Estimated by a model fitted to DFT

We ran surrogate r2SCAN+rVV10 on the Ir(111) [Fm-3m]/LaCuOSe(102) [P4/nmm] interface (remark: this method failed a lab check: work of separation) and found that its work of separation is 1.9 J/m².
We ran surrogate r2SCAN+rVV10 on the BaAg5(10-10) [P6/mmm]/TaNi2(112) [I4/mmm] interface and found that its work of separation is 2.6 J/m².